# Surrogate-model predictions for known or invented materials (not first-principles results)

ML-r²SCAN predicts that the Ga$_{3}$Si–a-HfO$_{2}$ interface (remark: a learned potential made the glass) has a work per unit area to separate the interface without relaxation of 1.1 J/m^2.

ML-r²SCAN predicts that the Tl$_{3}$Ag–a-Al$_{2}$O$_{3}$ interface (remark: a learned potential made the glass) has a work per unit area to separate the interface without relaxation of 0.3 J/m^2.

ML-r²SCAN gives the NiZr–a-Al$_{2}$O$_{3}$ interface, with 2 interfacial O atoms per nm² (remark: a learned potential made the glass) a work per unit area to separate the interface without relaxation of 3.1 J/m^2.

ML-r²SCAN gives Au3V on amorphous SiO2 (remark: a learned potential made the glass) a work per unit area to separate the interface without relaxation of 0.2 J/m^2.

ML-r²SCAN gives Cd3Al on amorphous HfO2 (remark: a learned potential made the glass) a work per unit area to separate the interface without relaxation of 1.1 J/m^2.

ML-r²SCAN gives the Zn$_{3}$Pb–a-HfO$_{2}$ interface, with 2 interfacial O atoms per nm² (remark: a learned potential made the glass) a work per unit area to separate the interface without relaxation of 1.6 J/m^2.

ML-r²SCAN gives the crystalline Mg$_{3}$Ag–a-ZrO$_{2}$ interface (remark: a learned potential made the glass) a work per unit area to separate the interface without relaxation of 2.3 J/m^2.

ML-r²SCAN gives the Zr$_{3}$La–a-Al$_{2}$O$_{3}$ interface (remark: a learned potential made the glass) a work per unit area to separate the interface without relaxation of 2.9 J/m^2.

ML-r²SCAN predicts that crystalline Ta3HfN4 on amorphous HfO2 with 2 O/nm² between them (remark: a learned potential made the glass) has a work per unit area to separate the interface without relaxation of 2.3 J/m^2.

ML-r²SCAN predicts that the Pb$_{3}$Ca–a-HfO$_{2}$ interface (remark: a learned potential made the glass) has a work per unit area to separate the interface without relaxation of 1.6 J/m^2.

ML-r²SCAN predicts that crystalline TaZrC2 on amorphous ZrO2 (remark: a learned potential made the glass) has a work per unit area to separate the interface without relaxation of 2.1 J/m^2.

ML-r²SCAN gives Os3Ti on amorphous HfO2 with 4.5 O/nm² between them (remark: a learned potential made the glass) a work per unit area to separate the interface without relaxation of 3.3 J/m^2.

ML-r²SCAN gives the Ru$_{3}$Tl–a-HfO$_{2}$ interface (remark: a learned potential made the glass) a work per unit area to separate the interface without relaxation of 0.6 J/m^2.

ML-r²SCAN gives the crystalline Ca$_{3}$MoN$_{4}$–a-ZrO$_{2}$ interface (remark: a learned potential made the glass) a work per unit area to separate the interface without relaxation of 2.7 J/m^2.

ML-r²SCAN gives the crystalline niobium carbide–a-Al$_{2}$O$_{3}$ interface (remark: a learned potential made the glass) a work per unit area to separate the interface without relaxation of 1.2 J/m^2.

ML-r²SCAN gives crystalline ScZrN2 on amorphous HfO2 (remark: a learned potential made the glass) a work per unit area to separate the interface without relaxation of 2.1 J/m^2.

ML-r²SCAN predicts that the TiRu–a-ZrO$_{2}$ interface (remark: a learned potential made the glass) has a work per unit area to separate the interface without relaxation of 3.5 J/m^2.

ML-r²SCAN gives the crystalline TaHfN$_{2}$–a-HfO$_{2}$ interface, with 7 interfacial O atoms per nm² (remark: a learned potential made the glass) a work per unit area to separate the interface without relaxation of 5.0 J/m^2.

ML-r²SCAN predicts that the crystalline Ag$_{3}$Cu–a-ZrO$_{2}$ interface (remark: a learned potential made the glass) has a work per unit area to separate the interface without relaxation of 0.5 J/m^2.

ML-r²SCAN gives the W$_{3}$Lu–a-ZrO$_{2}$ interface, with 7 interfacial O atoms per nm² (remark: a learned potential made the glass) a work per unit area to separate the interface without relaxation of 3.8 J/m^2.

ML-r²SCAN gives the crystalline W$_{3}$Lu–a-ZrO$_{2}$ interface (remark: a learned potential made the glass) a work per unit area to separate the interface without relaxation of 4.1 J/m^2.

ML-r²SCAN predicts that the Fe$_{3}$V–a-Al$_{2}$O$_{3}$ interface (remark: a learned potential made the glass) has a work per unit area to separate the interface without relaxation of 2.4 J/m^2.

ML-r²SCAN gives the W$_{3}$Rh–a-HfSiO$_{4}$ interface, with 7 interfacial O atoms per nm² (remark: a learned potential made the glass) a work per unit area to separate the interface without relaxation of 1.2 J/m^2.

ML-r²SCAN predicts that the V$_{3}$Ba–a-HfSiO$_{4}$ interface (remark: a learned potential made the glass) has a work per unit area to separate the interface without relaxation of 2.0 J/m^2.